Within ML-r²SCAN+rVV10, F-43m ZnS(110) on Pnma IrGe(011) (remark: this method failed a lab check) is found to have a work of separation (WoS) of 0.99 J m-2.

Pm-3m LaPb3(111) on top of R-3m Sb(0001) was studied in ML-r²SCAN+rVV10 (remark: this method failed a lab check), where its work of separation (WoS) equals 0.71 J m-2.

Within ML-r²SCAN+rVV10, P4/mmm K2PdCl4(201) on top of Fd-3m Gd2Ti2O7(100) (remark: this method failed a lab check) is found to have a work of separation (WoS) of 0.55 J m-2.

Within ML-r²SCAN+rVV10, Pbam Y4C5(100) on Fdd2 Sr3As4(110) (remark: this method failed a lab check) is found to have a work of separation (WoS) of 1.27 J m-2.

Within ML-r²SCAN+rVV10, C2/m AlWO4(20-1) on top of P63mc AlN(11-20) (remark: this method failed a lab check) is found to have a work of separation (WoS) of 1.11 J m-2.

P-62m SrAs(10-10) on top of P-3m1 HfS2(0001) was studied in ML-r²SCAN+rVV10 (remark: this method failed a lab check), where its work of separation (WoS) equals 0.84 J m-2.

Fm-3m Ag(111) on top of I4/mcm TlInTe2(100) was studied in ML-r²SCAN+rVV10 (remark: this method failed a lab check), where its work of separation (WoS) equals 0.76 J m-2.

Within ML-r²SCAN+rVV10, Pnma LaYO3(100) on top of P-3m1 CaCd2As2(0001) (remark: this method failed a lab check) is found to have a work of separation (WoS) of 0.84 J m-2.

Within ML-r²SCAN+rVV10, Fm-3m Pt(100) on I-42m Cu2ZnGeS4(001) (remark: this method failed a lab check) is found to have a work of separation (WoS) of 1.83 J m-2.

Within ML-r²SCAN+rVV10, P-6m2 TaN(10-11) on Cm ScAl3N4(010) [wurtzite (11-20)] (remark: this method failed a lab check) is found to have a work of separation (WoS) of 3.06 J m-2.

Within ML-r²SCAN+rVV10, R-3m KLaO2(0001) on top of P4/mmm FePt(001) (remark: this method failed a lab check) is found to have a work of separation (WoS) of 0.46 J m-2.

Within ML-r²SCAN+rVV10, Im-3m Ta(110) on top of Pnma LaGaO3(001) (remark: this method failed a lab check) is found to have a work of separation (WoS) of 2.83 J m-2.